Rough figures, taken from calculations and perturbed at random

Crystal; Space group; System; Theory; Remark; Result
w-AlN; -; single Ca atom replacing Al next to Ca substituting for Al; approximate HSE06; -; association energy for Ca_Al(0) + Ca_Al(0) → Ca_Al–Ca_Al(0) 0.34 eV
zinc-blende GaAs; F-43m; nearest-neighbor pair of substitutional Zn on the Ga sublattice and O replacing an As atom; approximate HSE06; -; binding energy (attraction positive) for O_As(+1) + Zn_Ga(-1) → O_As–Zn_Ga(0) 1.01 eV
4H-SiC; -; nearest-neighbour configuration of the Be_Si substitutional defect and the Ga_Si substitutional defect; approximate HSE06; -; binding energy (positive if they attract) (Be_Si(0) + Ga_Si(0) → Be_Si–Ga_Si(0)) -0.01 eV
hafnon (HfSiO4); -; nearest-neighbor pair of interstitial H and F replacing an O atom; approximate HSE06; "the host may rearrange around F_O–H_i(-2); the host may rearrange around F_O(-1)"; fixed-charge binding energy for F_O(-1) + H_i(-1) → F_O–H_i(-2) -0.11 eV
polar orthorhombic HfO2; -; complex of a N atom occupying an O site and Sc substituting for Hf; approximate HSE06; "the host may rearrange around N_O–Sc_Hf(+4); N_O–Sc_Hf(+4) may not be converged; the host may rearrange around N_O(+7); N_O(+7) may not be converged; the host may rearrange around Sc_Hf(+1)"; complex binding energy with E_F at the host's own trapped hole's level 0.41 eV
germanium; -; nearest-neighbor pair of a Si atom occupying a Ge site and a B_Ge substitution; approximate HSE06; -; binding energy (attraction positive) for B_Ge(-1) + Si_Ge(0) → B_Ge–Si_Ge(-1) -0.18 eV
crystalline InGaZnO4, with Ga and Zn ordered in rows; -; W occupying one In site adjacent to Sn occupying one Ga site; approximate HSE06; Sn_Ga–W_In(+2) can rearrange into a lower defect; binding energy with pair and constituents neutral -0.31 eV
α-GaN; -; As_N-B_Ga complex; approximate HSE06; -; neutral complex dissociation energy 1.42 eV